# Learned estimates of DFT results for known or invented materials

Calculations on the R-3m RbLuO2(10-14)/Fd-3m Si(100) heterojunction with ML-r2SCAN+rVV10 with HSE06 band edges yield a conduction band offset (RbLuO2 relative to Si) of 0.95 eV.